compound & space group & theory & average interband contribution to Im(ε) in the 800–2500 nm range \\
\hline
Ca$_6$CuN$_2$ & C2/m & ML-r2SCAN+rVV10 & 14 \\